Crystal & Functional & Remark & Result \\
\hline
interface of SiGe (Ge fraction 0.65625) with SiGe (Ge fraction 0.59375) (substrate: Si0.875Sn0.125(001)) & ML-HSE06 + spin-orbit coupling & this method failed a lab check & E_v(Si0.34375Ge0.65625) - E_v(Si0.40625Ge0.59375) 0.06 eV \\
interface of InAlAs (In fraction 0.0625) with In0.3125Ga0.6875As0.25P0.75 (substrate: In0.25Al0.75P(110)) & ML-HSE06 + spin-orbit coupling & this method failed a lab check & E_v(In0.0625Al0.9375As) - E_v(In0.3125Ga0.6875As0.25P0.75) -0.15 eV \\